Approximate values from a learned model

When Y₄ZnO₈ (No. 166) is calculated with ML-r2SCAN+U, the bare plasma frequency ωpl is 1.40 eV.